Estimates for ideal, clean interfaces

compound & functional & remark & result \\
\hline
SrSe(100) on a CdP₂(010) substrate & ML-r2SCAN+rVV10 & - & work per unit area to separate the interface into two free surfaces 0.47 J m-2 \\
YGe(001) on an AlInN₂(010) [wurtzite (10-10)] substrate & ML-r2SCAN+rVV10 & this method failed a lab check: work of separation & work per unit area to separate the interface into two free surfaces 2.7 J m-2 \\
Hf₃AlN(001) on a Ni₃S₂(101̄1) substrate & ML-r2SCAN+rVV10 & - & work per unit area to separate the interface into two free surfaces 2.85 J m-2 \\
Ni(100) on a PdCoO₂(0001) substrate & ML-r2SCAN+rVV10 & - & work per unit area to separate the interface into two free surfaces 5.15 J m-2 \\
IrO₂(101) on a NdHg(111) substrate & ML-r2SCAN+rVV10 & - & work per unit area to separate the interface into two free surfaces 4.12 J m-2 \\
PrMg(111) on a Cu(111) substrate & ML-r2SCAN+rVV10 & - & work per unit area to separate the interface into two free surfaces 2.25 J m-2 \\
Ni₃S₂(101̄1) on a cubic BN(100) substrate & ML-r2SCAN+rVV10 & this method failed a lab check: work of separation & work per unit area to separate the interface into two free surfaces 1.3 J m-2 \\
Ir₂Si(001) on a Nb₃Au(100) substrate & ML-r2SCAN+rVV10 & - & work per unit area to separate the interface into two free surfaces 4.66 J m-2 \\
Pm-3n V3Si(111) on Fm-3m AcH2(111) & ML-r2SCAN+rVV10 & - & work per unit area to separate the interface into two free surfaces 2.04 J m-2 \\
Fm-3m Ag(111) on Fm-3m Au(100) & ML-r2SCAN+rVV10 & - & work per unit area to separate the interface into two free surfaces 2.36 J m-2 \\
WB₂(0001) on a ThP(100) substrate & ML-r2SCAN+rVV10 & - & work per unit area to separate the interface into two free surfaces 3.11 J m-2 \\
RbLuSe₂(101̄4) on a MgAl₂Se₄(0001) substrate & ML-r2SCAN+rVV10 & - & work per unit area to separate the interface into two free surfaces 0.22 J m-2 \\
Si-terminated CoSi(111) covered by RuAl(110) & ML-r2SCAN+rVV10 & this method has passed no lab check, and failed one on pairs that react & reversible work per unit area to separate the interface into two free surfaces 3.97 J m-2 \\
NbRh₃(110) on a Cu(111) substrate & ML-r2SCAN+rVV10 & - & work per unit area to separate the interface into two free surfaces 3.59 J m-2 \\
Rh(111) on a Ca₃V₂O₈(100) substrate & ML-r2SCAN+rVV10 & this method failed a lab check: work of separation & work per unit area to separate the interface into two free surfaces 1.08 J m-2 \\
YB₁₂(100) on a CaCN₂(011̄2) substrate & ML-r2SCAN+rVV10 & this method failed a lab check: work of separation & work per unit area to separate the interface into two free surfaces 1 J m-2 \\